Estimated by a model fitted to DFT

Within ML-estimated HSE06, a nearest-neighbor pair of a La_Hf substitution and Ag substituting for Hf in monoclinic HfO2 is found to have a binding energy (positive if they attract) (Ag_Hf(-1) + La_Hf(-1) → Ag_Hf–La_Hf(-2)) of 0.59 eV.